Estimated by a model fitted to DFT

4H-silicon carbide (P63mc), Al–Al complex (Al_Si–Al_Si)
functional: ML-HSE06
E_b for Al_Si′ + Al_Si′ -> (Al_Si–Al_Si)′′ (positive if bound): -0.52 eV